Surrogate-model predictions

Q: What does ML-HSE06 give for Sb at an In site paired with Sn substituting for In in zinc-blende InP?
A: The binding energy (positive if they attract) (Sb_In(+1) + Sn_In(+1) + e⁻ → Sb_In–Sn_In(+1)) is -0.13 eV.

Task: estimate the ML-predicted HSE06 result for a Cu_La substitution next to a vacant O site in hexagonal La2O3.
Answer: binding energy for E_F pinned at mid-gap 1.36 eV

Task: estimate the estimated HSE06 result for a N atom occupying an O site paired with a N atom at an interstitial site in β-Ga2O3.
Answer: energy lowering upon pairing, N_O(-1) + N_i(-1) → N_O–N_i(-2) -0.17 eV

Task: estimate the surrogate HSE06 result for Ca on the In site paired with S in place of one O atom in bixbyite In2O3.
Answer: binding energy (attraction positive) for Ca_In(-1) + S_O(0) → Ca_In–S_O(-1) 0.06 eV

Q: What does surrogate HSE06 give for Lu on the Ga sublattice directly beside an extra H atom between lattice sites in zinc-blende GaAs?
A: The defect-pair binding energy for Lu_Ga(0) + H_i(-1) → Lu_Ga–H_i(-1) is 0.34 eV.

Task: estimate the surrogate HSE06 result for substitutional P on the O site immediately neighbouring As substituting for Si in alpha-quartz SiO2 (remark: shallow levels aren't counted).
Answer: E(+2/+1) − E_VBM 1.57 eV

Q: What does ML-estimated HSE06 give for the scandium vacancy beside copper on the scandium site in cubic Sc2O3 (remark: shallow levels aren't counted)?
A: The transition level below conduction band (-4/-5) is 1.74 eV.

Q: What does ML-estimated r2SCAN give for Si interstitial carrying total charge +2 in Hf0.5Zr0.5O2 in hafnia's polar orthorhombic form, with Hf and Zr in alternate (001) planes?
A: The energy barrier for diffusion (excluding formation) is 1.69 eV.

Q: What does surrogate HSE06 give for a fluorine interstitial paired with interstitial sodium in diamond cubic Si?
A: The energy released by the reaction F_i(+1) + Na_i(+1) → F_i–Na_i(+2) is -0.15 eV.

Task: estimate the ML-estimated HSE06 result for a nearest-neighbor pair of interstitial K and N replacing an O atom in C-type Y2O3.
Answer: energy gain upon N_O(+2) + K_i(+1) → N_O–K_i(+3) -0.38 eV

Q: What does surrogate HSE06 give for Mn substituting for Hf with the Zr_Hf substitutional defect as its nearest neighbour in baddeleyite-type HfO2 (remark: shallow levels aren't counted)?
A: The E(-2/-3) − E_VBM is 5.1 eV.

Task: estimate the ML-predicted HSE06 result for a nearest-neighbor pair of a sodium interstitial and tin substituting for gallium in wurtzite GaN.
Answer: neutral complex dissociation energy -0.21 eV

Q: What does surrogate HSE06 give for the Li_Ge substitutional defect adjacent to substitutional Bi on the Ge site in diamond-cubic Ge (Fd-3m)?
A: The neutral-state association energy is 1.69 eV.

Task: estimate the ML-estimated HSE06 result for Lu occupying one Si site adjacent to one Sn atom in place of a host Si atom in beta-Si3N4 (P63/m).
Answer: fixed-charge binding energy (q = 0) 0.05 eV

Task: estimate the ML-estimated HSE06 result for a complex of a Cu atom occupying an Al site and an In atom occupying an Al site in zinc-blende AlAs (remark: shallow levels aren't counted).
Answer: transition level above valence band (0/-1) 0.38 eV

Task: estimate the estimated HSE06 result for a nearest-neighbor pair of a H interstitial and Al substituting for Cd in zinc-blende CdTe.
Answer: Fermi-level-dependent binding energy at the conduction band's bottom 0.77 eV